Machine-learning estimates, not calculations

When Si-site Mn with an adjacent Si vacancy in orthorhombic NiSi is calculated with surrogate r2SCAN, the energy barrier for diffusion (excluding formation) is 1.75 eV.

We ran estimated HSE06 on C(O) diffusing via V(O) [0] in Y3Al5O12 (garnet) and found that its activation energy for migration is 1.81 eV.

We ran surrogate HSE06 on the interstitial Re atom, q = -1 in zinc-blende GaP and found that its activation energy for migration is 1.18 eV.

We ran estimated r2SCAN on the interstitial He atom [0] in zinc-blende InP and found that its energy barrier for diffusion (excluding formation) is 0.87 eV.

We ran ML-r2SCAN on the interstitial I atom with charge +1 in Ge (Fd-3m) (diamond-cubic) and found that its migration barrier is 1.66 eV.

When the -5 state of Ag on the Ga site paired with a Ga vacancy in wurtzite GaN is calculated with estimated r2SCAN, the migration barrier is 2.06 eV.

We ran ML-r2SCAN on S_int carrying total charge +2 in C (diamond-cubic) and found that its rate-limiting migration barrier is 4 eV.

We ran estimated r2SCAN on substitutional C on the O sublattice diffusing with a O vacancy carrying total charge 0 in litharge-type SnO and found that its energy barrier for diffusion (excluding formation) is 1.93 eV.